{"compound": "Ni5Ge3(001) [C2] on a Sr2GeSe4(010) [Ama2] substrate, lattice match 2", "method": "ML-r2SCAN+rVV10 with HSE06 band edges", "remark": "this method failed a lab check", "electron barrier [eV]": 0.95}